ML-DFT-PBEsol gives Ni₃Zr₄Tc₁₆Al (space group P3m1) a bulk elastic modulus of 254 GPa. ML-DFT-r2SCAN gives a-Nb₂O₅–Al₂O₃–TeO₂ (65.5 mol% Nb₂O₅, 16.4 mol% Al₂O₃, 18.2 mol% TeO₂) (remark: a learned potential made the glass) a static dielectric constant ε0 of 19.2. ML-r2SCAN+rVV10 gives MgZn3TeS3 (space group Cmc21) (remark: without LO-TO splitting) a highest-frequency Γ mode without LO–TO splitting of 352 1/cm. ML-DFT-r2SCAN gives RbCOBr₄H (space group P1̄) an electron effective mass of 1.61 m_e.